crystal; symmetry; case; method; remark; result
Ba5Co5O14; P-3m1, no. 164; (01-11) surface plane; ML-r2SCAN meta-GGA; -; E_surf 0.86 J/m²
W7Ga3; P6_3mc, no. 186; -; ML-DFT-LDA; -; shear modulus G 112 GPa
junction between Al0.0625Ga0.9375As0.5625Sb0.4375 and ZnSe, strained to In0.25Al0.75As (001); -; -; ML-HSE06 + SOC; this method failed a lab check; valence-band offset (first layer minus the second layer) 1.30 eV
In2O3(11−20) (corundum structure) covered by CuPd(110); -; -; ML-r2SCAN+rVV10 with HSE06 band edges; -; n-type barrier height -0.20 eV
Sc5Y4Ag; P4/mmm, no. 123; -; ML-r2SCAN meta-GGA; -; bulk elastic modulus 49.8 GPa
Bi3AsSe3; P2_1/m, no. 11; -; ML-r2SCAN meta-GGA; -; heat of formation -0.26 eV atom⁻¹
CaMgNiGe2Pt; Imm2; -; ML-r2SCAN meta-GGA; -; heat of formation -0.65 eV atom⁻¹
Ti11Ir5O32; Pmm2, no. 25; (001) surface plane; ML-r2SCAN meta-GGA; -; ΔE_N* (r2SCAN) 2.50 eV
AlInN2(100) [wurtzite (11-20)] on a Na2HgO2(001) substrate; -; -; ML-r2SCAN+rVV10 with HSE06 band edges; -; valence-band offset (film minus the substrate) 1.62 eV
Si(111)–VIr3 interface, with Sb segregation; -; -; ML-r2SCAN with HSE06 band edges; this method failed a lab check; n-type barrier height 0.59 eV
CaSiO3; C2/c, no. 15; substitutional Cl on the O site, optimal growth conditions for forming the defect; ML-r2SCAN with HSE06 band edges; further charges may be stable; formation energy for EF in the middle of the band gap 1.49 eV
junction between InxAl1−xP (x = 0.375) and In0.3125Al0.6875As0.875P0.125, strained to InP (110); -; -; ML-HSE06 + SOC; this method failed a lab check; conduction-band offset (second layer minus the first layer) 0.21 eV